| formula | space group | case | method | migration barrier Em [eV] |
|---|---|---|---|---|
| Cu4FeTiO6 | P1, #1 | Fe vacancy diffusion, ion charge: 2, path: the easiest | ML-r2SCAN+U on a learned potential's paths | 1.09 |